Estimates for ideal, clean interfaces

1. cubic YPt3 (110) on tetragonal HgCdTe2 (100) [zincblende (110)]: surrogate r2SCAN+rVV10 (remark: this method failed a lab check: work of separation) ideal work of separation (W_sep) 2 J m⁻²
2. Pm-3n V3Ge(100) on Fd-3m MgCu2(100): surrogate r2SCAN+rVV10 ideal work of separation (W_sep) 3.49 J m⁻²
3. cubic ScSe (100) on cubic Rb3AuO (100): surrogate r2SCAN+rVV10 (remark: this method failed a lab check: work of separation) ideal work of separation (W_sep) 0.52 J m⁻²
4. orthorhombic Rh2S3 (100) on orthorhombic PtGeSe (010): surrogate r2SCAN+rVV10 ideal work of separation (W_sep) 1.18 J m⁻²
5. orthorhombic V3B4 (110) on rock-salt NbN (100): surrogate r2SCAN+rVV10 ideal work of separation (W_sep) 3.89 J m⁻²
6. body-centered cubic W (110) on cubic SrN2O6 (110): surrogate r2SCAN+rVV10 (remark: this method failed a lab check: work of separation) ideal work of separation (W_sep) 2.23 J m⁻²
7. cubic YPt3 (110) on fluorite-type RaF2 (111): surrogate r2SCAN+rVV10 (remark: this method failed a lab check: work of separation) ideal work of separation (W_sep) 1.69 J m⁻²
8. P42/mnm IrO2(110) on Cmcm VB(010): surrogate r2SCAN+rVV10 ideal work of separation (W_sep) 4.63 J m⁻²
9. CsCl-type YAg (110) on bixbyite Lu2O3 (110): surrogate r2SCAN+rVV10 (remark: this method failed a lab check: work of separation) ideal work of separation (W_sep) 2.27 J m⁻²
10. cubic HfRu (100) on monoclinic La2SiO5 (010): surrogate r2SCAN+rVV10 (remark: this method failed a lab check: work of separation) ideal work of separation (W_sep) 1.48 J m⁻²
11. P63/mcm Zr5Si3(10-11) on Fm-3m La(111): surrogate r2SCAN+rVV10 ideal work of separation (W_sep) 2.48 J m⁻²
12. cubic HfN (100) on tetragonal ZnF2 (100): surrogate r2SCAN+rVV10 (remark: this method failed a lab check: work of separation) ideal work of separation (W_sep) 2.47 J m⁻²
13. face-centered cubic Rh (110) on CsCl-type ErMg (111): surrogate r2SCAN+rVV10 ideal work of separation (W_sep) 4.7 J m⁻²
14. Fm-3m Co(110) on R-3m RbNdSe2(10-11): surrogate r2SCAN+rVV10 (remark: this method failed a lab check: work of separation) ideal work of separation (W_sep) 1.14 J m⁻²
15. Cu(001) on AlN(11−20) (wurtzite structure): surrogate r2SCAN+rVV10 (remark: this method failed its lab check) separation work 1.86 J m⁻²
16. face-centered cubic Ac (111) on hexagonal ZrB2 (10-11): surrogate r2SCAN+rVV10 ideal work of separation (W_sep) 2.31 J m⁻²
17. Bi (0001)/Ti-terminated Mn5Si3-type Ti5Si3 (0001) interface: surrogate r2SCAN+rVV10 (remark: this method has passed no lab check, and failed one on pairs that react) separation work 2 J m⁻²
18. tetragonal Ti2N (110) on monoclinic Hf2Te (001): surrogate r2SCAN+rVV10 ideal work of separation (W_sep) 2.29 J m⁻²
19. orthorhombic Pd7Se4 (010) on tetragonal Sn (110): surrogate r2SCAN+rVV10 ideal work of separation (W_sep) 2.18 J m⁻²
20. cubic Ca (100) on hexagonal Si3N4 (10-10): surrogate r2SCAN+rVV10 (remark: this method failed a lab check: work of separation) ideal work of separation (W_sep) 2.79 J m⁻²
21. ζ-Fe2N-type W2C (010) on tetragonal Ta5Si3 (110): surrogate r2SCAN+rVV10 ideal work of separation (W_sep) 6.18 J m⁻²
22. Pm-3m TbMg(111) on R-3 La4Ti3O12(01-12): surrogate r2SCAN+rVV10 (remark: this method failed a lab check: work of separation) ideal work of separation (W_sep) 2.04 J m⁻²
23. hexagonal LaSeF (10-10) on tetragonal PbClF (001): surrogate r2SCAN+rVV10 ideal work of separation (W_sep) 0.53 J m⁻²
24. hexagonal Dy (10-11) on tetragonal Ta4N5 (001): surrogate r2SCAN+rVV10 ideal work of separation (W_sep) 3.01 J m⁻²